# Output of a DFT surrogate for materials that may not exist (not calculations)

* K2AcCeBiSe6 (Pc): ML-r2SCAN+rVV10 electron effective mass 37 m_e
* amorphous As69La22Sr9 oxide: ML-r²SCAN (remark: a learned potential made the glass) ΔE$_{form}$ -2.36 eV atom⁻¹
* NbTiBaKO$_6$ (R3m, #160): ML-HSE06 m$_h$* 2.30 m_e
* ordered Ga$_{0.875}$Al$_{0.125}$As (F-43m, #216): ML-r²SCAN ion-clamped dielectric constant (r²SCAN) 11.1
* Cd2TeSe (I-42d), Br on Se's site: ML-HSE06 (remark: further charges may be stable) (0/+) CTL above the VBM 1.48 eV
* ZnSc$_2$Ge$_6$ (Cmce, #64): ML-BEEF-vdW enthalpy of formation -0.37 eV atom⁻¹
* PtMnSr$_9$N$_4$O$_8$ (P312, #149): ML-r²SCAN bulk elastic modulus 94 GPa
* MgS (100)/SrCaSi (100) heterostructure: ML-r2SCAN+rVV10 with HSE06 band edges valence band discontinuity ΔE$_v$ (positive if higher in MgS) -2.86 eV